Estimated by a model fitted to DFT

At the estimated r2SCAN+rVV10 level, the rhombohedral B6O (0001)/tetragonal La2Pd2O5 (110) interface shows an ideal work of separation (W_sep) of 2.75 J/m2.